Machine-learning estimates, not calculations

With surrogate HSE06, we obtain for a complex of S replacing a N atom and the Ga vacancy in wurtzite GaN (remark: shallow levels aren't counted) a +1/0 thermodynamic level (from VBM) of 1.01 eV.
With estimated HSE06, we obtain for the nearest-neighbour configuration of a vacant C site and Pd on the C sublattice in cubic diamond (C) (remark: shallow levels aren't counted) a thermodynamic charge transition level (0/-1) from the valence band of 2.08 eV.